{"formula": "Zr2Ir3Sn2", "sg": "R3m", "case": "Ir and Zr on each other's sites, charge: 0", "xc": "ML-r²SCAN", "energy cost of swapping two nearby atoms [eV]": 3.15}
{"formula": "amorphous In0.7Ti0.3O1.65 on GaN", "xc": "ML-r²SCAN with hybrid band edges", "remark": "a learned potential made the glass; this method failed a lab check", "conduction-edge offset (barrier for electrons) [eV]": -0.68}
{"formula": "Ca₄NbVCo₂O₁₂", "sg": "P1̄", "xc": "ML-r²SCAN+U", "valence-band hole effective mass [m_e]": 3.02}
{"formula": "V₄CoAuC₂", "sg": "P6̄m2", "xc": "ML-r²SCAN", "unscreened plasma frequency [eV]": 2.61}
{"formula": "amorphous TaO₁.₅₂P₀.₆₅/4H-SiC heterojunction", "xc": "ML-r²SCAN with hybrid band edges", "remark": "a learned potential made the glass; this method failed a lab check", "conduction-edge offset (barrier for electrons) [eV]": 0.08}
{"formula": "AlₓGa₁₋ₓP (x = 0.25)/AlₓGa₁₋ₓAs (x = 0.375), pseudomorphic on GaP(001)", "xc": "ML-HSE06 + SOC", "remark": "this method failed a lab check", "valence band lineup (Al₀.₂₅Ga₀.₇₅P measured from Al₀.₃₇₅Ga₀.₆₂₅As) [eV]": -0.65}
{"formula": "Rh3Zn2P", "sg": "P4132", "xc": "ML-r²SCAN", "unscreened plasma frequency [eV]": 2.49}
{"formula": "ordered Mg₀.₈Zn₀.₂", "sg": "R32", "case": "(101̄1) surface", "xc": "ML-r²SCAN", "specific surface energy [J/m²]": 0.72}